compound & space group & theory & intrinsic resistivity at 300 K [μΩ-cm] \\
\hline
C1 Fe3 Ga1 & No. 166 & ML-r²SCAN & 81 \\
In3 Sc2 & No. 164 & ML-r²SCAN & 33 \\
Cu15 Ni2 Pt1 Sn1 & No. 59 & ML-r²SCAN & 5 \\
Mg1 Pt2 Zn1 & No. 139 & ML-PBEsol+SOC & 4.3 \\
YZr2 & P4/nmm & ML-PBEsol+SOC & 75 \\
Co4 Ge2 V1 & No. 166 & ML-GGA-PBEsol & 61 \\
Pd2 Si2 Th1 & No. 139 & ML-PBEsol+SOC & 18 \\
Al8 Mg3 Pa2 Sr1 & No. 191 & ML-PBEsol+SOC & 40 \\
Os1 Re1 Zr1 & No. 67 & ML-PBEsol+SOC & 62 \\
Cu2 Mg1 Tm2 & No. 127 & ML-r²SCAN & 44 \\
Ga2 Pd2 Y1 & No. 139 & ML-r²SCAN & 24 \\
P1 Pt1 Zr4 & No. 124 & ML-r²SCAN & 83 \\
Sb2Al5Cd5 & Pbca & ML-r²SCAN & 23 \\
C3 Ca14 Si19 Zr9 & No. 12 & ML-r²SCAN & 138 \\
Bi1 La4 Te3 & No. 139 & ML-PBEsol+SOC & 26 \\
C3 Cu4 Ir1 & No. 122 & ML-r²SCAN & 30 \\
Pt8 Ti1 & No. 139 & ML-r²SCAN & 12 \\
VMo & Im-3m & ML-r²SCAN & 7 \\
Ir1 La1 Ti1 & No. 129 & ML-r²SCAN & 64 \\
Ba1 Ca4 Mg1 & No. 123 & ML-r²SCAN & 29 \\
Os3PtAl4 & P4/mmm & ML-GGA-PBEsol & 7 \\
Al1 Au1 Nb2 & No. 139 & ML-r²SCAN & 21 \\
Nb3 Pt3 Rh1 Ti1 & No. 164 & ML-r²SCAN & 33 \\
Ga3 Ti4 Zn1 & No. 69 & ML-r²SCAN & 28 \\
As1 P1 Sb2 Sc4 & No. 166 & ML-GGA-PBEsol & 22 \\
Ca3NiPt2In3 & C2/m & ML-r²SCAN & 24 \\
Pd7 Ru1 & No. 139 & ML-GGA-PBEsol & 18 \\
Ba1 Ca1 Pd1 & No. 51 & ML-r²SCAN & 41 \\
Mn2WGe3 & Cmmm & ML-GGA-PBEsol & 36 \\
Be1 Bi1 Ni1 & No. 216 & ML-r²SCAN & 11 \\
Pt2 Sc3 & No. 148 & ML-r²SCAN & 193 \\
Mn2 N1 Sc6 & No. 225 & ML-r²SCAN & 116 \\